According to ML-r²SCAN+rVV10, Fm-3m Pb(111) on Pnma Ru4Si3(001) (remark: this method failed a lab check) has an interface separation energy of 2.0 J/m2.
At the ML-DFT (r2SCAN) level, PbCd₂F₈ in I4̄2m shows a hole effective mass of 4 m_0.
At the ML-hybrid DFT (HSE06) level, Sc3SbSe2 in C2/c shows an estimated E_gap of 0.0 eV.
According to ML-DFT (r2SCAN), Nd2MgO4 in P42/ncm (remark: without LO-TO splitting) has a top zone-centre optical mode of 704 cm^-1.
At the ML-DFT (r2SCAN) level, Hf₃Cu₃O in Fd3̄m shows a room-temperature resistivity of 142 micro-ohm cm.
According to ML-hybrid DFT (HSE06), Na₂GeO₃ (sodium germanate) in Cmc2₁ has a high-frequency relative permittivity of 2.5.
According to ML-DFT (r2SCAN), LaScPd₆S₈ in Pm3̄n has a shear modulus of 33 GPa.
According to ML-DFT (r2SCAN), Sr₆Ca₃Ir in Cmcm has an E_form of -0.1 eV/atom.
At the ML-DFT (r2SCAN) level, Ca₆P₂N (111) in Fm3̄m shows a workfunction of 3.1 eV.
According to ML-DFT (r2SCAN), ZnSc₆S₄ in C2/m has a compression modulus of 86 GPa.
According to ML-DFT (r2SCAN), LaCu₂ in contact with 6H-SiC(0001) has a specific interface energy γi of 1.3 J/m2.
According to ML-HSE06 + SOC, In0.125Ga0.875As0.1875P0.8125/Al0.8125Ga0.1875P on AlAs(001) (remark: this method failed a lab check) has a conduction-band offset (Al₀.₈₁₂₅Ga₀.₁₈₇₅P minus In₀.₁₂₅Ga₀.₈₇₅As₀.₁₈₇₅P₀.₈₁₂₅) of -0.4 eV.
At the ML-r²SCAN+rVV10 level, thallium magnesium fluoride fluoroperovskite shows a hole effective mass of 1.4 m_0.
According to ML-DFT (r2SCAN), Sr2P2S6 in R-3 has an ε_elec from r2SCAN of 4.4.
According to ML-DD-RSH-CAM, a Mo dopant on a Pa site in AcPaO₄ in R3̄m (remark: further charges may be stable) has a trap level Et − Ev (0/−1) of 4.4 eV.
At the ML-DFT (r2SCAN) level, Sc₂AsSe in R3̄m shows a shear modulus of 59 GPa.